## monoclinic Ba2CaAg2S4 [C2/m]
ML-r2SCAN+rVV10 results
direction-averaged phonon thermal conductivity of the isotopically pure crystal at 300 K from the Boltzmann transport equation with r2SCAN: 1.3 W/mK

## Ca3Ac2O6 [R-3c], (10-110) surface
ML-r2SCAN results
specific surface energy: 0.9 J m-2

## hexagonal Ti2Zn2C3 [P63/mmc]
ML-r2SCAN results
ρ(300 K): 36 μΩ cm

## monoclinic CaTlGaAsO6 [C2/c]
ML-r2SCAN+U results
mh*: 4 m_0

## hexagonal LiAl3(10-10) surface [P63/mmc]
ML-r2SCAN results
WF: 3.7 eV

## trigonal SrCa2O3 [P-3m1], sodium substituting for strontium
ML-DD-RSH-CAM results
remark: further charges may be stable
(0/−) defect level above the top of the valence band: 1.7 eV

## In0.125Ga0.875As0.5P0.5/GaAs on In0.1875Ga0.8125P(001)
ML-HSE06+SOC results
remark: this method failed a lab check
conduction band offset ΔEc (positive if lower in In0.125Ga0.875As0.5P0.5): -0.1 eV

## orthorhombic KCuUSe3 [Cmcm]
ML-r2SCAN+rVV10 results
electron effective mass: 3 m_0